Fm-3m CaSe(100) on Fm-3m CaF2(110)
functional: ML-r²SCAN+rVV10 with HSE06 band edges
valence offset (film less substrate): 5.3 eV